Surrogate-model predictions

Q: What does ML-estimated HSE06 give for Mg on Sc's site next to interstitial Na in cubic Sc2O3 (Ia-3)?
A: The binding energy (positive if they attract) (between neutral defects) is 5.42 eV.